Properties predicted by machine learning for real and hypothetical materials:

- Ba2B2O5 (barium pyroborate) in P-1: ML-r2SCAN shifted to the HSE06 gap ideal solar conversion efficiency of a 0.5 micron thick PV cell without phonon-assisted absorption 0 %
- Tl2HgSnTe4 in I-42m: ML-r2SCAN shifted to the HSE06 gap+SOC estimated offset of the absorption onset above the band gap 0.50 eV
- ZrAu2Ni9 in R-3m: ML-r2SCAN lowest unscreened intraband plasma energy over electric-field directions 3.1 eV
- Y2PtZn3 in Pmm2: ML-r2SCAN reflectivity (550 nm) 62 %
- Ta6B2Sb in P-31m: ML-r2SCAN average volume per atom 16 Å^3/atom
- Sr4GePbO8 in I4: ML-r2SCAN Poisson ratio 0.28
- LaTaGe3 in P-31m: ML-r2SCAN DOS at EF 0.38 per eV per atom
- Y2Pd2Zn3 in C2/m: ML-r2SCAN position of the lowest plasmon resonance 13 eV